Approximate values from a learned model for materials that may not exist (not calculations).

[ML-r2SCAN meta-GGA] Ag5Cd8Nb4SrF [Pmma]: predicted band gap = 0.0 eV
[ML-HSE06 hybrid DFT] Ag2SO3 [P21/c], N on O's site (remark: further charges may be stable): (+1/0) thermodynamic transition level above the valence band edge = 0.3 eV
[ML-HSE06 with spin–orbit coupling] junction between InGaP (In content 31.25%) and In0.25Ga0.75As0.6875P0.3125 on a (001) GaAs substrate (remark: this method failed a lab check): valence band discontinuity ΔEv (positive if higher in the first layer) = -0.3 eV
[ML-HSE06 hybrid DFT] silver zinc aluminum oxide AgZn2AlO4 [I-42m], (001)-oriented surface, from the bulk band edges: IP = 6.1 eV
[ML-r2SCAN meta-GGA] amorphous SiO2/HfO2 with an oxide layer of 50% Yb and 50% Ti (remark: a learned potential made the glass; this method failed a lab check; the HfO2 is largely crystalline): threshold voltage shift ΔVth = -0.09 V
[ML-r2SCAN meta-GGA] amorphous Mg48Sb46Ti6 oxide (remark: a learned potential made the glass): formation energy E_f = -2.4 eV atom⁻¹
[ML-r2SCAN meta-GGA] Ga3Ba3SbSi2O14 (10-10) surface [P321], from the bulk band edges: IP = 6.7 eV
[ML-r²SCAN+U] ScAlV2NiO9 [C2221]: bulk modulus K = 143 GPa